Surrogate-model predictions

According to ML-estimated r2SCAN+rVV10, Im-3m Fe(110) on Pbam Bi2Al4O9(010) (remark: this method failed a lab check: work of separation) has a work of separation of 0.54 J/m². At the ML-estimated r2SCAN+rVV10 level, the NbO(100)/BaNbO3(110) interface shows a work of separation of 2.13 J/m². According to ML-estimated r2SCAN+rVV10, the Au(111)/Na2O(110) interface (remark: this method failed a lab check: work of separation) has a work of separation of 1 J/m². According to ML-estimated r2SCAN+rVV10, the LiPd(10-11)/ZrSiSe(001) interface has a work of separation of 1.27 J/m². According to ML-estimated r2SCAN+rVV10, P21/c CaTiSiO5(100) on P63mc CdSe(10-10) has a work of separation of 0.54 J/m². At the ML-estimated r2SCAN+rVV10 level, P42/mnm Bi2MgO6(100) on Fm-3m Tl2PtCl6(100) shows a work of separation of 0.31 J/m². According to ML-estimated r2SCAN+rVV10, a film of Sr(111) on HfO2(101) (tetragonal zirconia structure) (remark: this method failed a lab check: a work of adhesion's change between two substrates) has a work of separation of 0.9 J/m². At the ML-estimated r2SCAN+rVV10 level, the V2C(010)/ZnGeO3(0001) interface (remark: this method failed a lab check: work of separation) shows a work of separation of 1.97 J/m². At the ML-estimated r2SCAN+rVV10 level, Cmmm Nb5B6(010) on P-3m1 HfSe2(0001) (remark: this method failed a lab check: work of separation) shows a work of separation of 1.79 J/m². At the ML-estimated r2SCAN+rVV10 level, the CoAl(110)/monoclinic Al2O3(100) interface (remark: this method failed a lab check: work of separation) shows a work of separation of 0.53 J/m². According to ML-estimated r2SCAN+rVV10, the Ti(0001)/Pb2OClF(010) interface (remark: this method failed a lab check: work of separation) has a work of separation of 1.2 J/m². At the ML-estimated r2SCAN+rVV10 level, the hexagonal NbN(10-10)/MgSe2(100) interface (remark: this method failed a lab check: work of separation) shows a work of separation of 0.53 J/m². At the ML-estimated r2SCAN+rVV10 level, a film of Cu(111) on SiO2(100) (rutile structure) (remark: this method failed a lab check: a work of adhesion's change between two substrates) shows a work of separation of 0.41 J/m². According to ML-estimated r2SCAN+rVV10, P63/mmc Ru(10-10) on Pnma NaMgF3(010) (remark: this method failed a lab check: work of separation) has a work of separation of 0.71 J/m². According to ML-estimated r2SCAN+rVV10, the MoB(001)/YF3(010) interface (remark: this method failed a lab check: work of separation) has a work of separation of 0.41 J/m². At the ML-estimated r2SCAN+rVV10 level, the Pb(111)/cubic GeTe(100) interface (remark: this method failed a lab check: work of separation) shows a work of separation of 0.65 J/m².